# Properties predicted by machine learning for known or invented materials

Within ML-r²SCAN, the a-SiO<sub>2</sub>/a-HfO<sub>2</sub> heterostructure with a ternary oxide interlayer of 75 cation% Lu and 25 cation% In (remark: a learned potential made the glass; this method failed a lab check; the HfO2 is largely crystalline) is found to have a change in threshold voltage of -0.193 V. AgGaSnTe4 (I-4) was studied in ML-r2SCAN and r2SCAN+rVV10, where its total (electronic + ionic) dielectric constant equals 13.4.